| formula | symmetry | system | theory | remark | result |
|---|---|---|---|---|---|
| AlSb/InP on Al0.0625Ga0.9375Sb(001) | - | - | ML-HSE06 + SOC | this method failed a lab check | conduction band offset of InP with respect to AlSb -0.98 eV |
| Mn$_{8}$BeHg$_{7}$Se$_{16}$ (112) | P$\bar{4}$m2 | from the bulk band edges | ML-r2SCAN+rVV10 | - | E$_{vac}$ − E$_{VBM}$ 5.63 eV |